Surrogate-model predictions

| Compound | Method | Remark | W_sep [J m⁻²] |
|---|---|---|---|
| rhombohedral GaF3(01-12) covered by cubic NbC(100) | surrogate r2SCAN+rVV10 | this method failed a lab check: work of separation | 0.9 |
| hexagonal Si3N4(11-20) covered by zinc-blende ZnTe(110) | surrogate r2SCAN+rVV10 | - | 1.4 |
| cubic CaO(100) covered by half-Heusler YPtSb(100) | surrogate r2SCAN+rVV10 | - | 0.8 |
| P-3m1 NiTe2(0001) on P-3m1 MgAl2C2(0001) | surrogate r2SCAN+rVV10 | this method failed a lab check: work of separation | 0.8 |
| tetragonal CuGaS2(101) covered by antiperovskite Ti3AlN(110) | surrogate r2SCAN+rVV10 | this method failed a lab check: work of separation | 3 |
| tetragonal Ba2CaWO6(110) covered by tetragonal CuMnAs(001) | surrogate r2SCAN+rVV10 | this method failed a lab check: work of separation | 1.2 |
| hexagonal SrAgP(10-10) covered by tetragonal CoSn2(101) | surrogate r2SCAN+rVV10 | this method failed a lab check: work of separation | 0.9 |
| rock-salt NdN(100) covered by rock-salt ThSe(100) | surrogate r2SCAN+rVV10 | this method failed a lab check: work of separation | 0.9 |
| P-6m2 ZrTe(11-20) on Pnma Nb2C(100) | surrogate r2SCAN+rVV10 | - | 2.4 |
| hexagonal ZnS(10-10) [4H polytype] covered by bcc Li(110) | surrogate r2SCAN+rVV10 | this method failed a lab check: work of separation | 1.3 |
| cubic MgTe2(100) covered by fcc Al(111) | surrogate r2SCAN+rVV10 | this method failed a lab check: work of separation | 0.9 |
| P-6m2 WC(10-10) on P42/mnm CoF2(110) | surrogate r2SCAN+rVV10 | this method failed a lab check: work of separation | 0.9 |